Estimates, from a fitted model

Columns: ML-estimated shear modulus [gigapascals]; ML-estimated bulk modulus [gigapascals]
Al₀.₂LaNi₄.₈ (No. 191) = 61 138
PdPb₂EuAl₂Lu = 32 67
CoMgEr₄ = 27 57
HgO₀.₁S₀.₉ = 13 36.7
Co₂LaSi = 39 93
HfFe2Ga2 = 63 136
Mn₂Ge = 51 82
AlB2Ni2 = 100 191
MnCl4 = 7.7 12.5
AlMn₂Si₂ = 90 134
Ca₀.₉₂Co₄Sn₃.₃₆Sb₈.₆₄ = 51 91
SiS₁.₉₂Se₀.₀₈ = 9 16.6
WYb₂O₆ = 75 159
Ti₀.₈₅Ni₀.₁₅B₁.₉₇ (No. 191) = 220 233
CeAlGe₀.₈₄Si₀.₁₆ = 52 82
Ga₄P = 38 60